A fitted model's guesses for known or invented materials (not calculations).

ML-r2SCAN gives Mg and Zn on each other's sites in MgZnAl2 (space group I4/mmm) (charge: 0) a defect formation energy E_form of a closely spaced antisite pair of 0.1 eV.

ML-r2SCAN gives the Ta–Rh antisite pair in RhTaTi3 (space group P-31m) (charge: 0) a defect formation energy E_form of a closely spaced antisite pair of 0.4 eV.

ML-r2SCAN predicts that the C–Pt antisite pair in PtV3C (space group Pm-3m) (charge: 0) has a defect formation energy E_form of a closely spaced antisite pair of 5.1 eV.

ML-r2SCAN gives the Pt–Zn antisite pair in Sn2ZnPtLa (space group P4/nmm) (charge: 0) a defect formation energy E_form of a closely spaced antisite pair of 0.6 eV.

ML-r2SCAN gives Nb and Al on each other's sites in ZrNbAl4 (space group F-43m) (charge: 0) a defect formation energy E_form of a closely spaced antisite pair of 2.2 eV.

ML-r2SCAN gives the Cl–Rb antisite pair in GaRb4BrCl10 (space group C2) (charge: 0) a defect formation energy E_form of a closely spaced antisite pair of 2.0 eV.

ML-r2SCAN gives the F–O antisite pair in LuOF (space group P4/nmm) (charge: 0) a defect formation energy E_form of a closely spaced antisite pair of 0.4 eV.

ML-r2SCAN predicts that the Cr–Pt antisite pair in PtCr (space group P63/mcm) (charge: 0) has a defect formation energy E_form of a closely spaced antisite pair of 1.2 eV.

ML-r2SCAN gives the Sb–Ru antisite pair in RuSb3 (space group Pm-3m) (charge: 0) a defect formation energy E_form of a closely spaced antisite pair of 2.8 eV.

ML-r2SCAN+rVV10 gives Cd and Te on each other's sites in Ba3Cd3Ga2Te9 (space group Pmn21) (charge: 0) a defect formation energy E_form of a closely spaced antisite pair of 2.9 eV.

ML-r2SCAN predicts that the S–Y antisite pair in AgTaYS4 (space group Fm-3m) (charge: 0) has a defect formation energy E_form of a closely spaced antisite pair of 4.4 eV.

ML-r2SCAN gives Zn and V on each other's sites in ZnV2O6 (space group Pbcn) (charge: 0) a defect formation energy E_form of a closely spaced antisite pair of 1.6 eV.

ML-r2SCAN predicts that the Mg–Cu antisite pair in Cu3RhMg4 (space group P4/mmm) (charge: 0) has a defect formation energy E_form of a closely spaced antisite pair of 0.5 eV.

ML-r2SCAN predicts that the Al–Ga antisite pair in AlGa3Au4Y2 (space group P-4m2) (charge: 0) has a defect formation energy E_form of a closely spaced antisite pair of -0.1 eV.

ML-r2SCAN+U gives the As–Y antisite pair in Y2AsS5 (space group C2/c) (charge: 0) a defect formation energy E_form of a closely spaced antisite pair of 1.7 eV.

ML-r2SCAN predicts that the Ir–Pu antisite pair in IrPuO4 (space group I41md) (charge: 0) has a defect formation energy E_form of a closely spaced antisite pair of 1.9 eV.

ML-r2SCAN predicts that the Sn–Zr antisite pair in ZrSn7O16 (space group I-4m2) (charge: 0) has a defect formation energy E_form of a closely spaced antisite pair of -0.1 eV.

ML-r2SCAN predicts that Al and Ti on each other's sites in Ti5Al3 (space group P63/mcm) (charge: 0) has a defect formation energy E_form of a closely spaced antisite pair of 1.1 eV.

ML-r2SCAN gives Be and Zn on each other's sites in BeZnSi2As4 (space group I-4) (charge: 0) a defect formation energy E_form of a closely spaced antisite pair of 0.0 eV.

ML-r2SCAN predicts that the Nb–S antisite pair in Nb8AsS (space group P4mm) (charge: 0) has a defect formation energy E_form of a closely spaced antisite pair of 1.6 eV.

ML-r2SCAN gives the Ga–Ru antisite pair in Ga10RuSr3O20 (space group C2/m) (charge: 0) a defect formation energy E_form of a closely spaced antisite pair of 0.3 eV.

ML-r2SCAN predicts that the Cr–Ni antisite pair in Cr2NiO4 (space group C2/m) (charge: 0) has a defect formation energy E_form of a closely spaced antisite pair of 1.5 eV.

ML-r2SCAN predicts that the Si–Pd antisite pair in Pd4Sc3Si4 (space group Immm) (charge: 0) has a defect formation energy E_form of a closely spaced antisite pair of 1.1 eV.

ML-r2SCAN+U gives Mn and Nd on each other's sites in BaNdMn2O5 (space group P4/nmm) (charge: 0) a defect formation energy E_form of a closely spaced antisite pair of 2.6 eV.

ML-r2SCAN predicts that the Rb–Cs antisite pair in CuRbCs2F6 (space group Fm-3m) (charge: 0) has a defect formation energy E_form of a closely spaced antisite pair of 0.5 eV.

ML-r2SCAN+rVV10 gives In and Y on each other's sites in Y3Mn2In3Sb8S23 (space group P2) (charge: 0) a defect formation energy E_form of a closely spaced antisite pair of 0.4 eV.

ML-r2SCAN predicts that the Mn–Pb antisite pair in Mn2PbF6 (space group P-31m) (charge: 0) has a defect formation energy E_form of a closely spaced antisite pair of 1.1 eV.

ML-r2SCAN gives the As–Ru antisite pair in RuAsSe (space group P4/mbm) (charge: 0) a defect formation energy E_form of a closely spaced antisite pair of 4.6 eV.

ML-r2SCAN+rVV10 predicts that the Ca–Sn antisite pair in SnCaTe2 (space group P21/c) (charge: 0) has a defect formation energy E_form of a closely spaced antisite pair of 0.1 eV.

ML-r2SCAN gives the Fe–Pt antisite pair in PtNiFe (space group C2) (charge: 0) a defect formation energy E_form of a closely spaced antisite pair of 0.3 eV.

ML-r2SCAN gives the Nb–Cu antisite pair in CuNbSi (space group Pnma) (charge: 0) a defect formation energy E_form of a closely spaced antisite pair of 3.1 eV.

ML-r2SCAN gives Au and Sc on each other's sites in ScAu4 (space group I4/m) (charge: 0) a defect formation energy E_form of a closely spaced antisite pair of 1.9 eV.